Approximate values: calculated results with some random noise added.

The short answer is that the approximate HSE06 + SOC hole barrier from the first layer into the second for the In0.0625Al0.1875Ga0.75Sb–In0.875Ga0.125As0.8125Sb0.1875 heterointerface on a (110) GaSb substrate is 0.45 eV.
Approximate HSE06 + SOC hole barrier from the first layer into the second for Al0.4375Ga0.5625As0.25P0.75/Al0.9375Ga0.0625P on In0.3125Ga0.6875P(001): 0.3 eV.
Evaluating the hole barrier from the first layer into the second for the Mg0.0625Zn0.9375Te–Cd0.9375Zn0.0625Se heterointerface on a (001) ZnSe0.1875Te0.8125 substrate with approximate HSE06 + SOC gives about 0.66 eV.
The predicted hole barrier from the first layer into the second for the Al0.4375In0.5625As–Al0.3125Ga0.6875As0.375Sb0.625 heterointerface on a (001) InP substrate, using approximate HSE06 + SOC, is about -1.03 eV.
Turning to the Hg0.125Mg0.875S0.75Te0.25–InP heterointerface on a (110) InP substrate, the approximate HSE06 + SOC hole barrier from the first layer into the second amounts to -0.5 eV.
